# Neural-network predictions for possibly hypothetical materials

We ran ML-RPBE on the (001) surface plane of TiMo₄GeB₂ (space group I4/mcm) and found that its N adsorption energy (RPBE) is -2.08 eV.
When the (010) surface of AuGeN (space group Pca21) is calculated with ML-RPBE, the H adsorption energy (RPBE) is 0.22 eV.
We ran an ML model of the study of adsorption in HSE06 (starting from r²SCAN+rVV10's structures) on the (111) surface plane of GaMnIr₂ (space group P4/mmm) and found that its energy of adsorption of CO from the Heyd–Scuseria–Ernzerhof (HSE06) functional is -2.24 eV.
When the (0001) surface plane of IrFe₂MnO₆ (space group R32) is calculated with an ML model of the study of adsorption in HSE06+D4 (starting from r²SCAN's structures), the S adsorption energy (HSE06+D4) is -0.13 eV.
We ran an ML model of the study of adsorption in HSE06+D4 (starting from r²SCAN+rVV10's structures) on the (211) surface plane of In₃Rh₄Nb (space group Im3̄m) and found that its S adsorption energy (HSE06+D4) is -2.39 eV.
When the (100) surface plane of ZrO₂ (space group P4₂/mnm) is calculated with ML-DFT (r2SCAN), the E_ads of NH₃ (r2SCAN) is -1.22 eV.
When the (0001) surface plane of La₂O₃ (space group P3̄m1) is calculated with an ML model of the study of adsorption in HSE06+D4 (starting from r²SCAN's structures), the F adsorption energy (HSE06+D4) is 0.98 eV.
When the (001) surface plane of Zr₂GeSb₃ (space group P4̄m2) is calculated with ML-DFT (r2SCAN), the r2SCAN-calculated fluorine adsorption energy ΔE_F is -0.77 eV.
When the (11-20) surface of AlGeS (space group R-3m) is calculated with ML-RPBE, the O adsorption energy (RPBE) is -0.55 eV.
We ran an ML model of the study of adsorption in HSE06 (starting from r²SCAN's structures) on the (211) surface plane of CoTi₂B₂ (space group P4/mbm) and found that its energy of adsorption of CO from the Heyd–Scuseria–Ernzerhof (HSE06) functional is -2.50 eV.
When the (001) surface plane of Mo₅GeB₂ (space group I4/mcm) is calculated with ML-BEEF-vdW, on RPBE's structures, the BEEF-vdW adsorption energy of CO is -2.24 eV.
We ran ML-RPBE on the (102) surface plane of CoZn₄Zr₈MgCa₈ (space group Amm2) and found that its O adsorption energy (RPBE) is -2.99 eV.